All results below come from a machine-learned surrogate that estimates what the named method would give; none is a calculation or measurement. Some random noise has been added.

In ML-predicted r2SCAN, the interface segregation energy associated with the Li_i defect at an interface site in the amorphous SrO/SiGe(001) stack (remark: an idealized interface; a learned potential made the glass) is -1.3 eV.
The predicted binding energy (energy released when two neutral defects form a neutral pair) for an extra W atom between lattice sites with the Ni interstitial as its nearest neighbour in HfSiO4 (I41/amd), using ML-predicted HSE06, is 1.6 eV.
For reference, the ML-predicted r2SCAN interfacial work of separation for an interface holding N at 5.6 atoms per nm² between Ti(0001) and fluorite-type CaF2(111) (remark: not checked against measurements) is 1.2 J/m².
For TiN(001)/Mo-ended A15-type Mo3Si(110) with an amount of F equivalent to 0.21 ML between film and substrate (remark: not checked against measurements), ML-predicted r2SCAN gives the relaxed work of adhesion as 0.9 J/m2.
Here the complex binding energy (sum of the two neutral formation energies minus that of the neutral pair) for the nearest-neighbour pair of one Al atom in place of a host Ge atom and one Ru atom in place of a host Si atom in SiGe, ordered as zinc blende (the real alloy is random) is given by ML-predicted HSE06 as about 0.3 eV.
